Learned estimates of DFT results for real and hypothetical materials:

Compound, Symmetry, Case, Functional, Remark, Result
amorphous In40Y26Te34, -, -, ML-r2SCAN+rVV10, a learned potential made the glass, E_form -0.59 eV/atom
monolayer ZrSe3 on Pd(100), -, -, ML-r2SCAN+rVV10, -, ideal work of separation (unrelaxed) 2.00 J m-2
orthorhombic Sr3Co2O5, "Immm, No. 71", for T = 300 K, ML-r2SCAN+U, -, isotopically pure κ_ph 5.6 W/mK
monoclinic Zr3SiIr4Rh2, "P2_1, No. 4", -, ML-r2SCAN meta-GGA, -, rigidity modulus 91 GPa
1L α-In2Se3 (tetrahedral indium down)/1T-TaSe2, -, -, ML-r2SCAN+rVV10 with HSE06 band edges, this method failed a lab check, n-type SBH 0.92 eV
BaCl2, Pnma, -, ML-HSE06 hybrid DFT, -, ε_inf 3.05
triclinic Sr3As2O6, "P-1, No. 2", -, ML-r2SCAN meta-GGA, -, ε_∞ (r2SCAN) 3.31
magnesium selenide/Hg0.375Cd0.625S heterostructure on a (001) GaAs substrate, -, -, ML-HSE06 + SOC, this method failed a lab check, valence band discontinuity ΔE_v (positive if higher in MgSe) -0.47 eV
monoclinic hafnium titanate, "C2/m, No. 12", -, ML-GW (G₀W₀@r2SCAN), -, predicted band gap 5.24 eV
tetragonal BaMnAsF, "P4/nmm, No. 129", "(102) slab, from the bulk band edges", ML-HSE06 hybrid DFT, -, ionization potential 3.76 eV
cubic Rb2NaYbF6, "P-43m, No. 215", -, ML-r2SCAN meta-GGA, -, predicted band gap 1.16 eV
tetragonal YFe2P2, "I4/mmm, No. 139", (213) slab, ML-r2SCAN meta-GGA, -, work function φ 3.81 eV
a-BMgOx (B:Mg = 54:46), -, -, ML-r2SCAN meta-GGA, a learned potential made the glass, zero-frequency dielectric constant 6.68
tetragonal MgBe2O3, "P4_2/mnm, No. 136", -, ML-r2SCAN meta-GGA, -, ε_∞ (r2SCAN) 2.86
monolayer α-In2Se3 (octahedral In down) on Re(0001), -, -, ML-r2SCAN+rVV10 with HSE06 band edges, this method failed a lab check, n-type SBH -0.20 eV
Y5As4Te, C2/m, -, ML-r2SCAN+rVV10, -, bulk modulus B 80 GPa
triclinic Cs6Se6NO4F35, "P-1, No. 2", (101) slab, ML-r2SCAN+rVV10, -, surface energy γ 0.19 J m-2
tetragonal Ba9Hg2Te9, "I4/mmm, No. 139", -, ML-r2SCAN meta-GGA, -, ε_∞ (r2SCAN) 6.16
1L molybdenum diselenide/Pt3Sn(111), -, -, ML-r2SCAN+rVV10, -, ideal work of separation (unrelaxed) 0.92 J m-2
monoclinic Ca2C2As, "C2/c, No. 15", -, "ML-r2SCAN, quasi-harmonic to first order", -, α_V/3 at room temperature (r2SCAN) 12.6 ×10⁻⁶ K⁻¹
Sr3Eu2O6, C2/m, (131) surface, ML-r2SCAN meta-GGA, -, surface energy γ 0.70 J m-2
R-3 BaSnF6(01-12) on F-43m AlP(110), -, -, ML-r2SCAN+rVV10, this method failed a lab check, work of separation 0.85 J m-2
monoclinic La5LuMg2CoPt3, "Cm, No. 8", -, ML-r2SCAN meta-GGA, -, predicted band gap 0.00 eV
rhombohedral Ta7Al9Ge2O30, "R3, No. 146", -, "ML-HSE06, on the structure from r2SCAN+U", -, ε_inf 4.13